Within ML-DFT (r2SCAN), neutral V_Se in Bi5 Li1 Se4 (space group I4/m) (Se-rich regime) is found to have a formation energy E_f of 1.53 eV.
Within ML-DFT (r2SCAN), neutral V_O in Hf1 Mg6 O8 (space group Fm3̄m) (O-rich regime) is found to have a formation energy E_f of 7.18 eV.
Within ML-r2SCAN+rVV10, neutral V_S in Cu2 P1 S8 Sc1 Zn3 (space group P2₁/m) (S-rich regime) is found to have a formation energy E_f of 2.04 eV.
Neutral V_Se in Rb2 Se1 Si1 Te2 (space group C2/m) (Se-rich regime) was studied in ML-r2SCAN+rVV10, where its formation energy E_f equals 2.40 eV.
Neutral V_Os in O4 Os1 Sr2 (space group I4/mmm) (Os-rich regime) was studied in ML-DFT (r2SCAN), where its formation energy E_f equals 0.42 eV.
A neutral P vacancy in InSi2P (space group Pmn21) (P-rich) was studied in ML-DFT (r2SCAN), where its formation energy E_f equals 3.29 eV.
Within ML-DFT (r2SCAN), neutral V_C in C2 Ce1 Si2 (space group P4/mbm) (C-rich regime) is found to have a formation energy E_f of 1.94 eV.
Neutral Va_N in N2 Sr1 V2 (space group Immm) (N-rich regime) was studied in ML-DFT (r2SCAN), where its formation energy E_f equals 3.93 eV.
Neutral V_Rb in Np1 Pu1 Rb2 S4 (space group P2/m) (Rb-rich regime) was studied in ML-r2SCAN+rVV10, where its formation energy E_f equals 2.25 eV.
Within ML-r2SCAN+rVV10, neutral V_O in O5 Ta2 (space group C2/m) (O-rich regime) is found to have a formation energy E_f of 5.30 eV.
A neutral Te vacancy in Zr4GaTe2 (space group Cmcm) (Te-rich) was studied in ML-DFT (r2SCAN), where its formation energy E_f equals 3.84 eV.
Within ML-r2SCAN+rVV10, neutral V_S in Fe3 S11 Sc6 (space group P4/nmm) (S-rich regime) is found to have a formation energy E_f of 3.26 eV.
A neutral Cu vacancy in Cu3Zr3O8 (space group P-1) (Cu-rich) was studied in ML-r2SCAN+U, where its formation energy E_f equals 0.24 eV.
Neutral V_Mn in Mn5 Si1 (space group P3̄m1) (Mn-rich regime) was studied in ML-DFT (r2SCAN), where its formation energy E_f equals 0.96 eV.
Within ML-DFT (r2SCAN), neutral V_Cu in Cu1 F5 Pd1 (space group Immm) (Cu-rich regime) is found to have a formation energy E_f of 3.65 eV.
Within ML-DFT (r2SCAN), neutral V_Mo in In1 K5 Mo4 O16 (space group C2/c) (Mo-rich regime) is found to have a formation energy E_f of 11.14 eV.